Machine-learning estimates, not calculations

zinc-blende boron monoarsenide [F-43m, No. 216], Mn_i diffusion, neutral / ML-predicted r²SCAN / migration barrier 1.81 eV
wurtzite ZnO [P63mc], Ag on Zn's site next to Cu on Zn's site / ML-predicted HSE06 (remark: shallow levels aren't counted) / (0/-) CTL below the CBM 1.32 eV
wurtzite beryllia [P63mc, No. 186], O-vacancy-assisted migration of O-site C, neutral / ML-predicted r²SCAN / migration barrier 3.03 eV
4H-SiC [P63mc], F on C's site next to interstitial Na / estimated HSE06 / association energy (energy released on pairing) for F_C⁻ + Na_i⁺ → (F_C-Na_i)⁰ 1.84 eV
hexagonal boron nitride, Nb–vacancy complex (Nb_B–V_B) / surrogate HSE06 (remark: shallow levels aren't counted) / (2-/3-) CTL above the VBM 5.42 eV
hafnium zirconate [Pc, No. 7], Fe–vacancy complex (Fe_Hf–V_Hf), an ordered alloy / ML-HSE06 (remark: shallow levels aren't counted) / (+/0) CTL above the VBM 0.74 eV
rhombohedral lithium metatantalate [R3c, No. 161], O-vacancy-assisted migration of O-site Te, +2 charge state / surrogate HSE06 / migration barrier 2.62 eV
fluorite-type calcium difluoride [Fm-3m, No. 225], Ba_i diffusion, +2 charge state / ML-predicted r²SCAN / migration barrier 2.44 eV